ML estimates for possibly hypothetical materials (not calculations):

At the ML-r2SCAN+rVV10 level, Co2MnSi(110) on a BaH2(001) substrate, lattice match 2 (remark: this method failed a lab check) shows an ideal work of separation of 1.27 J m-2.
According to ML-r2SCAN+rVV10, YbIn(111) on a TaS2(0001) substrate (remark: this method failed a lab check) has an ideal work of separation of 2.26 J m-2.
According to ML-r2SCAN+rVV10, Ca3SnO(100) on a Cu(100) substrate (remark: this method failed a lab check) has an ideal work of separation of 1.63 J m-2.
According to ML-r2SCAN+rVV10, P6/mmm LaGa2(0001) on Fm-3m SnTe(110) (remark: this method failed a lab check) has an ideal work of separation of 1.88 J m-2.
According to ML-r2SCAN+rVV10, tetragonal HfO2(001) on a Zr3N4(100) substrate (remark: this method failed a lab check) has an ideal work of separation of 2.32 J m-2.
According to ML-r2SCAN+rVV10, MgO2H2(0001) on an AlInAs2(100) [zincblende (110)] substrate, lattice match 4 (remark: this method failed a lab check) has an ideal work of separation of 0.20 J m-2.
At the ML-r2SCAN+rVV10 level, ThSe(100) on an Ag3AsS3(11-20) substrate (remark: this method failed a lab check) shows an ideal work of separation of 1.49 J m-2.
According to ML-r2SCAN+rVV10, CrN(100) on a MgPSe3(0001) substrate (remark: this method failed a lab check) has an ideal work of separation of 0.54 J m-2.
At the ML-r2SCAN+rVV10 level, BaAl2O4(0001) on a BaTe2(112) substrate (remark: this method failed a lab check) shows an ideal work of separation of 1.06 J m-2.
At the ML-r2SCAN+rVV10 level, P42/mnm GeO2(110) on R-3m GaGeTe(0001) (remark: this method failed a lab check) shows an ideal work of separation of 0.31 J m-2.
At the ML-r2SCAN+rVV10 level, KErS2(10-14) on a RbErS2(10-14) substrate, lattice match 2 (remark: this method failed a lab check) shows an ideal work of separation of 0.97 J m-2.
According to ML-r2SCAN+rVV10, P-3m1 CaO2H2(0001) on R-3m AgInO2(11-20) (remark: this method failed a lab check) has an ideal work of separation of 0.82 J m-2.
According to ML-r2SCAN+rVV10, Pt2Te3(0001) on an Al2TiO5(011) substrate, lattice match 2 (remark: this method failed a lab check) has an ideal work of separation of 0.29 J m-2.
At the ML-r2SCAN+rVV10 level, ThNi2(10-10) on a HoAs(100) substrate (remark: this method failed a lab check) shows an ideal work of separation of 2.69 J m-2.
According to ML-r2SCAN+rVV10, K2Te(110) on a Rh(100) substrate (remark: this method failed a lab check) has an ideal work of separation of 1.54 J m-2.
At the ML-r2SCAN+rVV10 level, R-3m KNdS2(0001) on P63mc InN(10-10) (remark: this method failed a lab check) shows an ideal work of separation of 0.40 J m-2.
According to ML-r2SCAN+rVV10, WS2(0001) on a ScTaO4(010) substrate (remark: this method failed a lab check) has an ideal work of separation of 0.39 J m-2.
At the ML-r2SCAN+rVV10 level, NbTe4(110) on a ScAl3N4(010) [wurtzite (11-20)] substrate (remark: this method failed a lab check) shows an ideal work of separation of 0.50 J m-2.
At the ML-r2SCAN+rVV10 level, TiN(100) on a Zr(0001) substrate (remark: this method failed a lab check) shows an ideal work of separation of 3.00 J m-2.
According to ML-r2SCAN+rVV10, Pt(111) on a ZrS3(001) substrate (remark: this method failed a lab check) has an ideal work of separation of 1.27 J m-2.
According to ML-r2SCAN+rVV10, LuN(100) on a TiC(100) substrate (remark: this method failed a lab check) has an ideal work of separation of 1.35 J m-2.
At the ML-r2SCAN+rVV10 level, hexagonal C(0001) on a Ti3Al(0001) substrate (remark: this method failed a lab check) shows an ideal work of separation of 1.26 J m-2.
At the ML-r2SCAN+rVV10 level, CaF2(111) on a Bi2Ti4O11(100) substrate (remark: this method failed a lab check) shows an ideal work of separation of 0.43 J m-2.
According to ML-r2SCAN+rVV10, BeO(0001)A on a Si2N2O(100) substrate, lattice match 2 (remark: this method failed a lab check) has an ideal work of separation of 3.58 J m-2.
According to ML-r2SCAN+rVV10, P63/mmc Co(10-10) on P63/mmc K3P(0001) (remark: this method failed a lab check) has an ideal work of separation of 1.03 J m-2.
At the ML-r2SCAN+rVV10 level, CoSn(0001) on a BiAlO3(11-20) substrate (remark: this method failed a lab check) shows an ideal work of separation of 2.20 J m-2.
At the ML-r2SCAN+rVV10 level, Fm-3m LaS(100) on Fm-3m SrF2(111) (remark: this method failed a lab check) shows an ideal work of separation of 0.53 J m-2.
According to ML-r2SCAN+rVV10, Co2Si(001) on a Te(10-10) substrate (remark: this method failed a lab check) has an ideal work of separation of 2.08 J m-2.
At the ML-r2SCAN+rVV10 level, Pt(100) on a hexagonal BN(0001) substrate (remark: this method failed a lab check) shows an ideal work of separation of 0.58 J m-2.
At the ML-r2SCAN+rVV10 level, Rh(100) on a Mg2Ge(111) substrate (remark: this method failed a lab check) shows an ideal work of separation of 2.93 J m-2.
At the ML-r2SCAN+rVV10 level, cubic ZnS(110) on a Rh2O3(100) substrate (remark: this method failed a lab check) shows an ideal work of separation of 1.33 J m-2.
According to ML-r2SCAN+rVV10, MgGeO3(110) on an YOF(0001) substrate (remark: this method failed a lab check) has an ideal work of separation of 0.74 J m-2.